Surrogate-model predictions

the TaB(010)/Nb2GaC(0001) interface was studied in ML-estimated r2SCAN+rVV10, where its work of interfacial separation equals 5.95 J/m².

the CoGa(110)/Zn(0001) interface was studied in ML-estimated r2SCAN+rVV10, where its work of interfacial separation equals 2.09 J/m².

Within ML-estimated r2SCAN+rVV10, I4/mmm Pt2Si(112) on Pnma Sb2S3(100) (remark: this method failed a lab check: work of separation) is found to have a work of interfacial separation of 0.87 J/m².

Within ML-estimated r2SCAN+rVV10, the Rh(100)/PrCd(111) interface is found to have a work of interfacial separation of 4.14 J/m².